According to ML-r2SCAN+rVV10, C2H12O4S in No. 14 has a ΔHf of -0.63 eV atom⁻¹.

According to ML-r2SCAN+rVV10, the Cd(0001)/CrB-structured TaB(101) interface (remark: this method failed a lab check) has a work of separation of 2.06 J/m^2.

At the ML-DD-RSH-CAM level, Li on Ca's site in Sr3CaO4 in Cmmm (remark: further charges may be stable) shows a (0/1-) level relative to the valence band maximum of 1.83 eV.

According to ML-r2SCAN, the (102) surface of BaPd2Bi2 in P4/nmm has a surface energy per unit area of 0.63 J/m^2.